Estimates for ideal, clean interfaces

Task: estimate the surrogate r2SCAN+rVV10 result for a Pm-3m ScAl3(110)/Fm-3m Tl2PtCl6(110) stack (remark: this method failed a lab check: work of separation).
Answer: interfacial work of separation 1.76 J/m2

Q: What does surrogate r2SCAN+rVV10 give for Ni(001) deposited on β-gallia-type Ga2O3(100) (remark: this method failed a lab check: a work of adhesion's change between two substrates)?
A: The interfacial work of separation is 1.24 J/m2.

Q: What does surrogate r2SCAN+rVV10 give for P212121 Ag2GeO3(001) on Fm-3m BaS(100)?
A: The interfacial work of separation is 1.22 J/m2.

Q: What does surrogate r2SCAN+rVV10 give for P4/mmm SrNb4O6(001) on Pm-3m TmAu(110)?
A: The interfacial work of separation is 1.79 J/m2.

Q: What does surrogate r2SCAN+rVV10 give for a R-3m Sb(0001)/F-43m GaP(111)B stack (remark: this method failed a lab check: work of separation)?
A: The interfacial work of separation is 0.64 J/m2.

Q: What does surrogate r2SCAN+rVV10 give for a R-3m PtCoO2(11-20)/Fm-3m Xe(100) stack (remark: this method failed a lab check: work of separation)?
A: The interfacial work of separation is 0.31 J/m2.

Task: estimate the surrogate r2SCAN+rVV10 result for a P-6m2 LiPd(10-11)/I4/mcm Ni2B(211) stack.
Answer: interfacial work of separation 3.23 J/m2

Q: What does surrogate r2SCAN+rVV10 give for P63/mcm Mn5Ge3(10-10) on P63/mmc MnBi(10-10)?
A: The interfacial work of separation is 1.47 J/m2.

Task: estimate the surrogate r2SCAN+rVV10 result for CuZn(110) deposited on S-terminated Ti2SC(0001) (remark: this method has passed no lab check, and failed one on pairs that react).
Answer: interfacial work of separation 1.4 J/m2

Q: What does surrogate r2SCAN+rVV10 give for TiAl(101) deposited on SrO(001) (remark: this method failed a lab check: a work of adhesion's change between two substrates)?
A: The interfacial work of separation is 1.06 J/m2.

Q: What does surrogate r2SCAN+rVV10 give for a Fm-3m ZrN(100)/P6/mmm SrAg5(11-21) stack?
A: The interfacial work of separation is 1.48 J/m2.

Q: What does surrogate r2SCAN+rVV10 give for an Im-3m Fe(110)/Cmcm La3TaO7(110) stack (remark: this method failed a lab check: work of separation)?
A: The interfacial work of separation is 1.17 J/m2.